Neural-network predictions for real and hypothetical materials (not calculations)

When La3B2 (I-42d, #122) is calculated with ML-r2SCAN+rVV10, the bulk modulus is 38.1 GPa.

When CaLa6Y2Ga2Pd2 (R-3m, #166) is calculated with ML-DFT-r2SCAN, the shear modulus is 18.2 GPa.

When amorphous Si50V30Y20 oxynitride with 23% N is calculated with ML-DFT-HSE06 (remark: a learned potential made the glass), the estimated gap with tail states is 3.43 eV.

We ran ML-DFT-r2SCAN on Lu3Pt on amorphous ZrO2 (remark: a learned potential made the glass) and found that its unrelaxed work of separation is 4.44 J/m².

We ran ML-r2SCAN with HSE06 band edges on Mn-site Na (Na_Mn) in Rb2MnSnS4 (I-4, #82) (in the growth regime where the defect forms most readily) (remark: further charges may be stable) and found that its formation energy with Fermi level in mid gap is 0.40 eV.

When bilayer Ba2CoO2Br2 is calculated with ML-r2SCAN+rVV10 (remark: this method failed a lab check), the work of separation is 0.339 J/m².

We ran ML-r2SCAN with HSE06 band edges on Sr-site Co (Co_Sr) in Ba6SrZr(CrO3)6 (R-3, #148) (remark: further charges may be stable) and found that its transition level above valence band (+1/0) is 1.01 eV.

When the In0.6875Ga0.3125As0.6875P0.3125/In0.25Al0.75As heterojunction on a (001) InP substrate is calculated with ML-HSE06 + spin-orbit coupling (remark: this method failed a lab check), the electron barrier from the first layer into the second is 0.78 eV.